A fitted model's guesses:

compound & space group & case & method & remark & result \\
\hline
Nb48Si15P & P1 & (-111) surface & ML-DFT (r2SCAN) & - & γ_surf 2.40 J/m² \\
Cu (111)/ML GeS & - & - & ML-r2SCAN+rVV10 with HSE06 band edges & this method failed a lab check & Schottky barrier height for electrons 0.99 eV \\
DyNi2La2 & #139 & - & ML-DFT (r2SCAN) & - & plasma energy 3.68 eV \\
KHoCdTe3 & #63 & K vacancy (V_K), under the most favorable growth conditions for the defect & ML-r2SCAN+rVV10 with HSE06 band edges & further charges may be stable & defect formation enthalpy with the Fermi energy at midgap -0.08 eV \\
amorphous Ga10As12Se78 & - & - & an ML model of a learned potential & - & mass density 4.28 g/cm^3 \\
CaLu2ZrSeS5 & #8 & - & ML-r2SCAN+rVV10 & - & bulk modulus B_0 48.4 GPa \\
HfFe4Zn & F-43m & (110) surface & ML-DFT (r2SCAN) & - & hydrogen adsorption energy calculated with the r²SCAN functional -0.89 eV \\
junction between GaAs0.625P0.375 and GaAs0.8125P0.1875, pseudomorphic on MgS0.5Se0.5(110) & - & - & ML-HSE06+SOC & this method failed a lab check & conduction band offset of GaAs0.8125P0.1875 with respect to GaAs0.625P0.375 -0.05 eV \\